Surrogate-model predictions

Task: estimate the estimated r²SCAN+rVV10 result for an orthorhombic TaB(111)/cubic SrZrO₃(100) junction (remark: this method failed a lab check: work of separation).
Answer: work of separation W_sep 1.7 J/m²

Task: estimate the estimated r²SCAN+rVV10 result for Fm-3m ZrC(100) on Pm-3m LaMg(100).
Answer: work of separation W_sep 1.8 J/m²

Q: What does estimated r²SCAN+rVV10 give for Pm-3m TbMg(100) on Pm-3m CsAu(100) (remark: this method failed a lab check: work of separation)?
A: The work of separation W_sep is 1.3 J/m².

Task: estimate the estimated r²SCAN+rVV10 result for a cubic Nb(110)/orthorhombic SrSi₆N₈(100) junction (remark: this method failed a lab check: work of separation).
Answer: work of separation W_sep 3.3 J/m²

Q: What does estimated r²SCAN+rVV10 give for a hexagonal Mg(101̄1)/tetragonal GeO₂(100) junction (remark: this method failed a lab check: work of separation)?
A: The work of separation W_sep is 1.9 J/m².

Q: What does estimated r²SCAN+rVV10 give for a cubic ScB₁₂(110)/rhombohedral Ni₃Se₂(011̄2) junction?
A: The work of separation W_sep is 1.7 J/m².

Q: What does estimated r²SCAN+rVV10 give for Cmcm TiSi2(021) on Pnma ZrPtGe(001)?
A: The work of separation W_sep is 3 J/m².

Q: What does estimated r²SCAN+rVV10 give for P-43m Cu3TaS4(100) on P63mc ZnO(11-20)?
A: The work of separation W_sep is 1.1 J/m².